compound  symmetry  case  functional  remark  result
Na6ScTa3Si6O24  P1  -  ML-r2SCANh  -  electronic permittivity 2.98
V9C8  #13  -  ML-r²SCAN  -  bulk modulus 287 GPa
B20 rhenium monosilicide  -  (221)-oriented surface  ML-r²SCAN  -  surface energy 2.67 J/m²
PdGa on 4H-SiC(000-1)  -  -  ML-r2SCAN with HSE06 band edges  this method failed a lab check  electron barrier 1.76 eV